ML-r²SCAN gives amorphous Y69Si31 oxide (remark: a learned potential made the glass) a static dielectric constant of 14.0.

ML-r²SCAN gives amorphous La79Ba17Al4 oxynitride with 70% N (remark: a learned potential made the glass) a static dielectric constant of 26.4.

ML-r²SCAN gives amorphous Zr16.2Ge12In6.2O65.6 (remark: a learned potential made the glass) a static dielectric constant of 15.6.

ML-r²SCAN predicts that amorphous germanium-arsenic-antimony-selenium (21 at.% Ge, 25 at.% As, 29 at.% Sb and 25 at.% Se) (remark: a learned potential made the glass) has a static dielectric constant of 24.4.

ML-r²SCAN predicts that amorphous Ta18Al12.5Sc2.3O67.2 (remark: a learned potential made the glass) has a static dielectric constant of 13.8.

ML-r²SCAN gives amorphous Bi21.1Al8.8Si8.4O61.7 (remark: a learned potential made the glass) a static dielectric constant of 16.3.

ML-r²SCAN predicts that amorphous Ta7Ga10Te83 (remark: a learned potential made the glass) has a static dielectric constant of 30.2.

ML-r²SCAN predicts that amorphous Y17.5Ta12.4Zn6.5O63.6 (remark: a learned potential made the glass) has a static dielectric constant of 19.4.